# Output of a DFT surrogate for possibly hypothetical materials (not calculations)

Compound, Functional, Remark, Young's modulus [GPa]
melt-quenched amorphous B0.68K0.32O1.18, ML-r2SCAN+rVV10, a learned potential made the glass, 27.9
a-Fe0.69Ta0.07B0.05P0.19, ML-DFT (r2SCAN), a learned potential made the glass; the modulus is about 15% above a fully relaxed glass's, 153
melt-quenched amorphous Co0.15Al0.11Mo0.09Ge0.65, ML-DFT (r2SCAN), a learned potential made the glass; the modulus is about 15% above a fully relaxed glass's, 94
melt-quenched amorphous As0.17Sb0.44P0.13Te0.26, ML-r2SCAN+rVV10, a learned potential made the glass, 27.9
melt-quenched amorphous Zn0.79Al0.1La0.11O1.105, ML-r2SCAN+rVV10, a learned potential made the glass, 88
amorphous In32Se30S28Te10, ML-r2SCAN+rVV10, a learned potential made the glass, 31.3
melt-quenched amorphous Si0.77Ba0.19Nb0.04O1.83, ML-r2SCAN+rVV10, a learned potential made the glass, 56
melt-quenched amorphous Zn0.32In0.32Si0.23Hf0.13O1.52, ML-r2SCAN+rVV10, a learned potential made the glass, 98
amorphous Bi81W19 oxide, ML-r2SCAN+rVV10, a learned potential made the glass, 41.9
amorphous Ge18Sb32S29Te21, ML-r2SCAN+rVV10, a learned potential made the glass, 24.0
amorphous Sb19Se64As17, ML-r2SCAN+rVV10, a learned potential made the glass, 17.4
melt-quenched amorphous Y0.66Zn0.34O1.33, ML-r2SCAN+rVV10, a learned potential made the glass, 103
amorphous Ni63Cu17B15Al5, ML-DFT (r2SCAN), a learned potential made the glass; the modulus is about 15% above a fully relaxed glass's, 120
melt-quenched amorphous Ga0.15Se0.66S0.19, ML-r2SCAN+rVV10, a learned potential made the glass, 16.2
amorphous Zr93Ti7 oxide, ML-r2SCAN+rVV10, a learned potential made the glass, 140
amorphous Mo73B27, ML-DFT (r2SCAN), a learned potential made the glass; the modulus is about 15% above a fully relaxed glass's, 230
melt-quenched amorphous B0.78Nb0.14Sc0.08O1.64, ML-r2SCAN+rVV10, a learned potential made the glass, 44.2
melt-quenched amorphous Al0.53Si0.35Zr0.12O1.735, ML-r2SCAN+rVV10, a learned potential made the glass, 109
melt-quenched amorphous Al0.42Hf0.4Ta0.18O1.88, ML-r2SCAN+rVV10, a learned potential made the glass, 141
melt-quenched amorphous Si0.47Al0.27P0.26O1.995, ML-r2SCAN+rVV10, a learned potential made the glass, 66
amorphous Fe62B24Co9Zr5, ML-DFT (r2SCAN), a learned potential made the glass; the modulus is about 15% above a fully relaxed glass's, 178
amorphous Sn38Ag35Al27 oxide, ML-r2SCAN+rVV10, a learned potential made the glass, 102
melt-quenched amorphous Ge0.42Zn0.41In0.17O1.505, ML-r2SCAN+rVV10, a learned potential made the glass, 84
melt-quenched amorphous Sr0.68Si0.32O1.32, ML-r2SCAN+rVV10, a learned potential made the glass, 60
melt-quenched amorphous Bi0.29Sn0.28Y0.26Ba0.17O1.555, ML-r2SCAN+rVV10, a learned potential made the glass, 67
melt-quenched amorphous Y0.8Ti0.11Zr0.09O1.6, ML-r2SCAN+rVV10, a learned potential made the glass, 118
melt-quenched amorphous Sn0.41In0.24Hf0.24Ga0.11O1.825, ML-r2SCAN+rVV10, a learned potential made the glass, 127
melt-quenched amorphous Ge0.38Sb0.16Te0.46, ML-r2SCAN+rVV10, a learned potential made the glass, 28.6
melt-quenched amorphous Zr0.49Nb0.22Sr0.15Hf0.14O1.96, ML-r2SCAN+rVV10, a learned potential made the glass, 109
"melt-quenched amorphous MgLaOxNy (Mg:La = 58:42, O:N = 39:61)", ML-r2SCAN+rVV10, a learned potential made the glass, 84
amorphous Co67B33 oxide, ML-r2SCAN+rVV10, a learned potential made the glass, 83
melt-quenched amorphous W0.21Si0.79 (2.540 g/cm3), ML-r2SCAN+rVV10, a learned potential made the glass, 155